Estimated by a model fitted to DFT

ML-predicted r2SCAN+rVV10 predicts that a film of γ-Ni(110) on ζ-Fe2N-type V2C(110) has a work of separation W_sep of 5.03 J m⁻².
ML-predicted r2SCAN+rVV10 predicts that Fm-3m Cs2SnCl6(100) on Fm-3m PbSe(111) has a work of separation W_sep of 0.29 J m⁻².
ML-predicted r2SCAN+rVV10 predicts that P63/mmc Hf(0001) on Pnma BaI2(100) (remark: this method failed a lab check: work of separation) has a work of separation W_sep of 0.89 J m⁻².
ML-predicted r2SCAN+rVV10 predicts that a film of monoclinic NbTe2(10-1) on tetragonal SrWO4(112) (remark: this method failed a lab check: work of separation) has a work of separation W_sep of 0.36 J m⁻².
ML-predicted r2SCAN+rVV10 gives I4/mmm Sr4P2O(101) on P-1 Fe3Al2Si3(001) a work of separation W_sep of 1.66 J m⁻².
ML-predicted r2SCAN+rVV10 gives a film of orthorhombic NiSi(001) on rhombohedral SrCeN2(10-14) (remark: this method failed a lab check: work of separation) a work of separation W_sep of 1.95 J m⁻².
ML-predicted r2SCAN+rVV10 predicts that Si-terminated A15-type V3Si(111) covered by Os(0001) (remark: this method has passed no lab check, and failed one on pairs that react) has a work of separation W_sep of 4.77 J m⁻².
ML-predicted r2SCAN+rVV10 gives a film of tetragonal TiAl(001) on tetragonal PdHg(101) a work of separation W_sep of 3.51 J m⁻².
ML-predicted r2SCAN+rVV10 predicts that a film of tetragonal ZrS(001) on trirutile MgSb2O6(001) (remark: this method failed a lab check: work of separation) has a work of separation W_sep of 3.41 J m⁻².
ML-predicted r2SCAN+rVV10 predicts that P42/mnm MoO2(001) on I4/mmm Ca2ZnN2(001) (remark: this method failed a lab check: work of separation) has a work of separation W_sep of 2.15 J m⁻².
ML-predicted r2SCAN+rVV10 gives R-3m MgCN2(01-12) on I4/mmm SrO2(001) a work of separation W_sep of 0.4 J m⁻².
ML-predicted r2SCAN+rVV10 gives a film of cubic LaMg2(111) on hcp Er(0001) a work of separation W_sep of 2.16 J m⁻².
ML-predicted r2SCAN+rVV10 predicts that Im-3m Ta(100) on I-43d Y2C3(100) has a work of separation W_sep of 2.92 J m⁻².
ML-predicted r2SCAN+rVV10 gives a film of tetragonal BaNb4O6(001) on L12-ordered CuAu3(111) a work of separation W_sep of 1.37 J m⁻².
ML-predicted r2SCAN+rVV10 gives P63/mmc Ti3AlC2(0001) on Fd-3m LaRh2(110) a work of separation W_sep of 4.15 J m⁻².
ML-predicted r2SCAN+rVV10 predicts that Im-3m Fe(110) on Pm-3n W(110) has a work of separation W_sep of 5.01 J m⁻².